The numbers that follow are not calculations or measurements: all are machine-learned estimates of what the specified method would give. Some random noise has been added.

Q: What is the ML-HSE06 binding energy (energy released when two neutral defects form a neutral pair) for the 1NN complex of N on the O sublattice with F substituting for O in LaAlO3 (R-3c)? A: about 3.89 eV.
ML-r2SCAN minimum segregation energy (interface minus semiconductor interior, at the most favourable site) for interstitial Mo at the plane of contact between W and Si(001) (remark: an idealized interface): about -1.9 eV.
The predicted best-site segregation energy for the Tl/Ge(001) interface with Sb occupying one Ge site (remark: an idealized interface), using ML-r2SCAN, is -1.4 eV.
Within ML-r2SCAN+rVV10, the separation energy per unit area (after relaxation, impurity kept on the side that minimizes the energy) for the Ag(111)/N-ended ε-Fe2N-type Ta2N(-12-11) interface after the addition of 8.8e14 atoms/cm² of Cr (remark: this method has passed no lab check, and failed one on pairs that react) comes to 2.7 J/m².
Modelling a film of TiN(001) on SiO2(001) (α-cristobalite structure) with 6.3 C atoms per square nanometre at the interface (remark: this method failed a lab check: a work of adhesion's change between two substrates) with ML-r2SCAN+rVV10, one finds that the relaxed separation work is 0.5 J/m².
